Neural-network predictions for possibly hypothetical materials (not simulated directly):

| formula | symmetry | theory | K0 [GPa] |
|---|---|---|---|
| U4La5Na6BSe18 | P63/mcm | ML-r²SCAN+rVV10 | 44.4 |
| Bi2Pd9Te | P4/mmm | ML-r2SCAN | 140 |
| Ta2Nb2Rh | R-3 | ML-r2SCAN | 215 |
| W32V40Ta7O | I4mm | ML-r2SCAN | 252 |
| PdCoAs4 | C2/m | ML-r²SCAN+rVV10 | 128 |
| TaPaCa4Se3S | P4/mmm | ML-PBEsol | 69 |
| PdNi6Al18Ca2 | P4/mmm | ML-r2SCAN | 105 |
| Ti3Ba6Te2O18 | Imm2 | ML-r2SCAN | 109 |
| Bi2CrSbS6 | P21/m | ML-r²SCAN+rVV10 | 36.3 |
| ordered GeTe0.8Se0.2 | I4/m | ML-r²SCAN+rVV10 | 51.5 |
| Li4B4C4H | Cm | ML-r2SCAN | 140 |
| Li6TaAl2Te3SeCl9 | R3 | ML-r2SCAN | 14.2 |